Surrogate-model predictions

| crystal | symmetry | system | method | remark | result |
|---|---|---|---|---|---|
| 4H-SiC | - | nearest-neighbor pair of Zn replacing a C atom and N on the Si site | surrogate HSE06 | - | complex binding energy with E_F at the valence band's top 1.61 eV |
| diamond cubic Si | Fd-3m | Pd on the Si site paired with an extra, interstitial Cu atom | surrogate HSE06 | shallow levels aren't counted | (+1/0) level measured from the valence band maximum 0.48 eV |
| rock-salt MgO | - | Sr(Mg) diffusing via V(Mg) in the -2 charge state | ML-predicted r2SCAN | - | migration barrier 2.54 eV |
| monoclinic HfO2 | - | N at an interstitial site directly beside a single Cd atom replacing Hf | ML-HSE06 | shallow levels aren't counted | transition level above valence band (0/-1) 2.61 eV |
| LiTaO3 | - | Ni on interstitial sites in charge state +1, rhombohedral | ML-predicted HSE06 | - | migration barrier 1.18 eV |
| zinc-blende CdTe | - | Sn_Cd substitutional defect directly beside I substituting for Te | ML-predicted HSE06 | shallow levels aren't counted | +3/+1 thermodynamic level (from VBM) 0.34 eV |
| cubic Y2O3 | Ia-3 | substitutional As on the Y site adjacent to a single Zn atom replacing Y | ML-predicted HSE06 | - | energy released by the reaction As_Y(+2) + Zn_Y(+1) → As_Y–Zn_Y(+3) 0.51 eV |
| wurtzite GaN | - | C replacing a Ga atom next to Te on the N site | estimated HSE06 | - | association energy for C_Ga(+1) + Te_N(+1) → C_Ga–Te_N(+2) 1.06 eV |
| wurtzite ZnO | - | Cu on Zn's site next to Sr on Zn's site | ML-predicted HSE06 | - | E_B (neutral) 0.11 eV |
| zinc-blende BAs | - | interstitial Ru atom in the +2 charge state | ML-r2SCAN | - | rate-limiting migration barrier 2.42 eV |
| β-Si3N4 | P63/m | P substituting for Si and the Li interstitial side by side | ML-HSE06 | - | stabilization energy of the pair in P_Si(-3) + Li_i(-1) → P_Si–Li_i(-4) 1.05 eV |
| zinc-blende ZnTe | - | nearest-neighbor pair of the Te vacancy and F substituting for Te | ML-estimated HSE06 | shallow levels aren't counted | position of the +3/+1 level above the VBM 0.73 eV |
| quartz (SiO2) | P3221 | first-neighbour pair formed by one Cu atom in an interstitial position and interstitial H | estimated HSE06 | - | defect-pair binding energy for Cu_i(-1) + H_i(-1) → Cu_i–H_i(-2) -0.35 eV |
| SnO | P4/nmm | Ge atom at an interstitial site with charge +2, tetragonal | ML-estimated r2SCAN | - | migration energy 1 eV |
| bulk 2H-WSe2 | - | P_Se-Ti_W complex | ML-predicted HSE06 | - | binding energy of the -2 complex -0.5 eV |
| In0.5Ga0.5As, with In and Ga in alternate (001) planes (the real alloy is mostly random) | - | complex of Be at a site normally held by In and Si occupying one Ga site at nearest-neighbour separation | ML-HSE06 | - | binding energy with the Fermi level at the valence band's top 0.24 eV |